Crystal, Symmetry, Method, Linear birefringence
Sb₂As₄Se₉, P-3m1, ML-r2SCAN and r2SCAN+rVV10, 1.51
AgAlGeSe₄, I-4, ML-HSE06, 0.03
Ba₄HfVSe₄O₄, Pmm2, ML-HSE06, 0.12
CsRb₂I₃O₁₂, I4₁/a, ML-r2SCAN, 0.01
Ba2SrSe4S2, I4/mcm, ML-HSE06, 0.35
Sr₃Ga₃N₅, P-1, ML-r2SCAN and HSE06, 0.07
lanthanum arsenate (LaAsO₄), P2₁/c, ML-r2SCAN, 0.06
lithium aluminum molybdate (LiAlMo₂O₈), P-1, ML-r2SCAN, 0.08
LaNb₃O₆, P1, "ML-HSE06, of the electrons alone, at long wavelengths", 1.05
Sr₃Zr₄Nb₃ZnInO₂₁, P1, ML-r2SCAN, 0.08
Be₂SSe, I-42d, ML-HSE06, 0.00
Li₂Eu₂Ti₃O₁₀, I-4m2, ML-r2SCAN, 0.08
C₂₈H₂₀N₂, P-1, ML-r2SCAN, 0.70
La2Si2O7, P21/c, "ML-HSE06, on the structure from r2SCAN, of the electrons alone, at long wavelengths", 0.04
CuInSnS₄ thiospinel, Imma, ML-HSE06, 0.08
scandium oxychloride (ScOCl), P4/nmm, ML-HSE06, 0.14